| Formula | Space group | Method | Bulk modulus [GPa] |
|---|---|---|---|
| TiCu2Zn3 | P4/mmm | ML-DFT (LDA) | 145 |